Surrogate-model predictions

Formula  Symmetry  System  Theory  Remark  Result
β-Si3N4  P63/m  C on Si's site next to interstitial Fe  ML-predicted HSE06 hybrid DFT  -  binding energy (positive if they attract) (C_Si(0) + Fe_i(+1) → C_Si–Fe_i(+1)) 1.28 eV
tantalum(IV) carbide  Fm-3m  migration of the Cr_Ta–V_Ta pair, rock-salt  surrogate r2SCAN meta-GGA  -  migration barrier 4.73 eV
monoclinic hafnium dioxide  P21/c  Si_Hf-C_i pair  surrogate HSE06 hybrid DFT  shallow levels aren't counted  transition level above valence band (+1/0) 3.29 eV
beta-gallia  -  Mn_Ga-N_O pair  estimated HSE06 hybrid DFT  shallow levels aren't counted  transition level above valence band (-1/-2) 3.59 eV